ML-r2SCAN meta-GGA gives Ca4Mg21Sn2Au14Se3 (space group P-6m2) an ε2 at 0.5 eV excluding the intraband (Drude) term of 98.

ML-r²SCAN+rVV10 shifted to the HSE06 gap predicts that CsCl₃ (space group Pnma) has an estimated E_onset − Eg of 0.033 eV.

ML-r²SCAN+rVV10 gives Ga2Ta3Se6 (space group P-6m2) a cohesive energy of the solid of 5.08 eV per atom.

ML-r2SCAN meta-GGA gives SrBe4Si2PtO10 (space group P-1) (at 300 K) an off-diagonal contribution to lattice thermal conductivity in percent of 6.9.

ML-r2SCAN meta-GGA predicts that NdSe₄Sb₁₂ (space group Im3̄) has an elastic constant C11 of 80 GPa.

ML-r2SCAN meta-GGA predicts that In6NiGe3Pt2 (space group I4/m) has a vl of 3.85 km s⁻¹.

ML-r2SCAN meta-GGA predicts that barite-type RaSO₄ (evaluated at temperature T = 300 K) has a v_median of heat-carrying phonons of 1.68 km s⁻¹.

ML-r²SCAN with spin–orbit coupling predicts that K2P4S7 (space group C2/c) has a spin-splitting parameter α of the valence band of 0.0000 eV Å.

ML-r²SCAN+rVV10 with HSE06 band edges predicts that Sr₃P₂O₈(0001) [R3̄m] covered by NdCd(111) [Pm3̄m] (remark: this method failed a lab check; 4f levels left out) has a hole Schottky barrier of 5.48 eV.

ML-r²SCAN+rVV10 shifted to the HSE06 gap predicts that Al₄As₂Se₃ (space group Pc) has a static electronic birefringence of 0.0176.

ML-r2SCAN meta-GGA gives Sc₃Zn₄Ge₄ (space group Immm) a spectral extent of optical hyperbolicity of 0.000 eV.

ML-r²SCAN+rVV10 gives Pnma NiGe(101) on Pm-3m ZrRu(100) a junction contact potential of 0.65 eV.